Surrogate-model predictions for possibly hypothetical materials

Within ML-r2SCAN+U, Fr2BaAm2O7 (P-6) (at 300 K) is found to have a phonon thermal conductivity of the isotopically pure crystal of 1.76 W m-1 K-1.
F5Ge4Mn2O7 (P-1, No. 2) (at 300 K) was studied in ML-r2SCAN+U, where its phonon thermal conductivity of the isotopically pure crystal equals 4.5 W m-1 K-1.